Machine-learning estimates, not calculations

1. hexagonal CuS(0001) with a tetragonal ZrH2(101) overlayer: ML-estimated r2SCAN+rVV10 interfacial work of separation 1.76 J/m²
2. tetragonal Ba2OTe(001) with a cubic LaRh2(100) overlayer: ML-estimated r2SCAN+rVV10 (remark: this method failed a lab check: work of separation) interfacial work of separation 0.96 J/m²
3. cubic RbAu(110) with an orthorhombic Hf3AlN(001) overlayer: ML-estimated r2SCAN+rVV10 (remark: this method failed a lab check: work of separation) interfacial work of separation 1.7 J/m²
4. Pm-3m ScPt(110) on Fd-3m Si(111): ML-estimated r2SCAN+rVV10 (remark: this method failed a lab check: work of separation) interfacial work of separation 3.06 J/m²
5. Zr(0001) on NiSi(210) (MnP structure): ML-estimated r2SCAN+rVV10 (remark: this method has passed no lab check, and failed one on pairs that react) interfacial work of separation 3.83 J/m²
6. rhombohedral TlBiTe2(0001) with an orthorhombic La3TaO7(110) overlayer: ML-estimated r2SCAN+rVV10 interfacial work of separation 0.89 J/m²
7. rhombohedral RbDyO2(10-14) with an orthorhombic GaO2H(100) overlayer: ML-estimated r2SCAN+rVV10 interfacial work of separation 0.86 J/m²
8. CuAu(101)/Ti-terminated Ti5Si3(0001): ML-estimated r2SCAN+rVV10 (remark: this method has passed no lab check, and failed one on pairs that react) interfacial work of separation 3.41 J/m²
9. orthorhombic Cs2Se3(010) with an orthorhombic ZrGe2(010) overlayer: ML-estimated r2SCAN+rVV10 (remark: this method failed a lab check: work of separation) interfacial work of separation 0.36 J/m²
10. Cmce Ga(111) on Pnma Nb2C(011): ML-estimated r2SCAN+rVV10 interfacial work of separation 2.82 J/m²
11. tetragonal Cr5B3(101) with a hexagonal MnAs(10-10) overlayer: ML-estimated r2SCAN+rVV10 interfacial work of separation 3.36 J/m²
12. tetragonal InGaSb2(100) [zincblende (110)] with a fcc Cu(110) overlayer: ML-estimated r2SCAN+rVV10 (remark: this method failed a lab check: work of separation) interfacial work of separation 2.07 J/m²
13. hexagonal Sr(10-11) with a bcc Na(100) overlayer: ML-estimated r2SCAN+rVV10 interfacial work of separation 0.58 J/m²
14. monoclinic Al2O3(100) with an orthorhombic YGe3(001) overlayer: ML-estimated r2SCAN+rVV10 (remark: this method failed a lab check: work of separation) interfacial work of separation 0.5 J/m²
15. trigonal CaMg2Sb2(0001) with a fluorite-type HgF2(111) overlayer: ML-estimated r2SCAN+rVV10 interfacial work of separation 2.02 J/m²
16. tetragonal BaMoO4(112) with a tetragonal MnIr(110) overlayer: ML-estimated r2SCAN+rVV10 (remark: this method failed a lab check: work of separation) interfacial work of separation 1.14 J/m²
17. Al(001)/corundum-structured Ga2O3(0001): ML-estimated r2SCAN+rVV10 (remark: this method failed a lab check: a work of adhesion's change between two substrates) interfacial work of separation 1.62 J/m²
18. Ca(001)/BaO-terminated BaSnO3(001): ML-estimated r2SCAN+rVV10 (remark: this method failed a lab check: a work of adhesion's change between two substrates) interfacial work of separation 0.97 J/m²
19. rutile IrO2(101) with a tetragonal Nb5Se4(110) overlayer: ML-estimated r2SCAN+rVV10 interfacial work of separation 2.34 J/m²
20. α-AlAsO4(0001) with a tetragonal TaO2(100) overlayer: ML-estimated r2SCAN+rVV10 (remark: this method failed a lab check: work of separation) interfacial work of separation 1.64 J/m²
21. Im-3m Li(110) on P4/mmm TiAlN2(001) [rock salt (100)]: ML-estimated r2SCAN+rVV10 interfacial work of separation 1.45 J/m²
22. fcc Pt(111) with a tetragonal PaAs2(001) overlayer: ML-estimated r2SCAN+rVV10 interfacial work of separation 3.23 J/m²
23. A-type Nd2O3(01-11) with a monoclinic BiVO4(010) overlayer: ML-estimated r2SCAN+rVV10 interfacial work of separation 1.37 J/m²
24. cubic BaSnO3(110) with a Heusler Co2MnSn(110) overlayer: ML-estimated r2SCAN+rVV10 (remark: this method failed a lab check: work of separation) interfacial work of separation 2.22 J/m²